Compound & Symmetry & System & Theory & Remark & Result \\
\hline
P2/c InNbO4(110) on Pn-3m Cu2O(110), fit 2 & - & - & ML-r2SCAN+rVV10 with HSE06 band edges & - & valence offset (film less substrate) -2.83 eV \\
Zr$_4$CuAs & No. 97 & - & ML-PBEsol & - & shear modulus 52 GPa \\
BiCuO$_3$ & No. 14 & - & ML-r2SCAN & - & mean lattice thermal conductivity with one isotope of each element at 300 K by the Boltzmann equation in r2SCAN 3.16 W/(m K) \\
melt-quenched amorphous As$_{18}$S$_{73}$Si$_9$ & - & - & an ML model of a learned potential & - & density 2.28 g/cm³ \\
ZnIn2Se4 & P-42m & - & ML-r2SCAN+rVV10 & - & electron effective mass 0.149 m_e \\
melt-quenched amorphous Al$_{16}$Se$_{50}$Te$_{34}$ & - & - & ML-r2SCAN+rVV10 & a learned potential made the glass & formation energy -0.24 eV/atom \\
LaSc$_3$Po$_3$O$_{12}$ & No. 146 & - & ML-r2SCAN & - & bulk modulus 110 GPa \\
HgMg3S4 & P-43m & (331) surface, from the bulk band edges & ML-r2SCAN & - & ionization potential 6.52 eV \\
indium(101) on top of yttrium oxyfluoride (0001) & - & - & ML-r2SCAN+rVV10 & this method failed a lab check & work of separation 0.32 J/m² \\
CsSn$_2$Cl$_5$ & No. 140 & - & ML-r2SCAN+rVV10 & - & estimated band gap 3.24 eV \\
CaZrSe$_3$ & No. 62 & La$_{\mathrm{Ca}}$, in the growth that favours it most & ML-r2SCAN+rVV10 with HSE06 band edges & further charges may be stable & formation energy with Fermi level in mid gap -0.61 eV \\
La$_{12}$Ni$_6$Bi(100) surface & No. 204 & - & ML-r2SCAN & - & surface energy 0.83 J/m2 \\
IrPdAu2 & Cmcm & - & ML-r2SCAN & - & estimated band gap 0.00 eV \\
amorphous SiO$_2$/HfO$_2$ with a mixed-oxide dipole layer (75% Ga, 25% Tl) & - & - & ML-r2SCAN & a learned potential made the glass; this method failed a lab check; the HfO2 is largely crystalline & threshold shift -0.350 V \\
germanium telluride (100) [Fm$\bar{3}$m]/Ba$_2$ZnBi$_2$(011) [Ibam] interface & - & - & ML-r2SCAN+rVV10 & this method failed a lab check & work of separation 0.66 J/m² \\
NASICON-type CaZr$_4$(PO$_4$)$_6$ & - & - & ML-HSE06 & - & estimated band gap 6.43 eV \\
ordered Mg$_{0.25}$Hg$_{0.75}$Se & No. 121 & - & ML-r2SCAN & - & electron effective mass 0.057 m_e \\
Ta$_6$S(001) [C2/c]/boron nitride (110) [F$\bar{4}$3m] interface & - & - & ML-r2SCAN+rVV10 & this method failed a lab check & work of separation 2.67 J/m² \\
Cs$_2$LaMgTeI$_2$F$_3$ & No. 1 & - & ML-r2SCAN+rVV10 & - & formation energy -2.67 eV/atom \\
monolayer WSi2N4 on TiSe2 & - & - & ML-r2SCAN+rVV10 & - & unrelaxed work of separation 0.29 J/m² \\
melt-quenched amorphous Si$_{0.54}$Zr$_{0.26}$Ca$_{0.15}$B$_{0.05}$O$_x$N$_y$ (N/(N+O) = 0.28) & - & - & ML-r2SCAN+rVV10 & a learned potential made the glass & density 3.42 g/cm³ \\
RbAgO(101) [I4/mmm] with a titanium(0001) [P6$_3$/mmc] overlayer & - & - & ML-r2SCAN+rVV10 with HSE06 band edges & this method failed a lab check & electron barrier 0.64 eV \\
melt-quenched amorphous Ga$_6$Ge$_{22}$Sb$_{16}$Te$_{56}$ & - & - & ML-r2SCAN & a learned potential made the glass & static dielectric constant 33.6 \\
KAg(SeO4)2 & C2/m & - & ML-HSE06 & - & estimated band gap 2.20 eV \\
Pa-3 RuTe2(100) on P63/mmc WSe2(0001) & - & - & ML-r2SCAN+rVV10 with HSE06 band edges & - & valence offset (film less substrate) -0.44 eV \\
GdSi on ZnO(000-1) & - & - & ML-r2SCAN & - & interface energy -4.19 J/m² \\
AlNbO4 & C2/m & at 300 K & ML-r2SCAN & - & isotopically pure lattice thermal conductivity 16.3 W/(m K) \\
ordered Ga$_{0.2}$Al$_{0.8}$N & No. 44 & - & ML-HSE06 with spin-orbit coupling where it matters, averaged at 300 K, over all directions & - & mean hole mass in HSE06 1.32 mₑ \\
YB3O6 & Ibam & interstitial Al, in the growth that favours it most & ML-r2SCAN with HSE06 band edges & further charges may be stable & formation energy with Fermi level in mid gap 4.34 eV \\
Ge3TeS2 & P3m1 & S vacancy & ML-DD-RSH-CAM & further charges may be stable & transition level above valence band (+1/0) 0.27 eV \\
amorphous Hf77Sr23 oxide & - & - & ML-r2SCAN+rVV10 & a learned potential made the glass & Young's modulus 117 GPa \\
CoTc$_2$C$_2$(10$\bar{1}$5) surface & No. 194 & - & ML-r2SCAN & - & work function 4.69 eV \\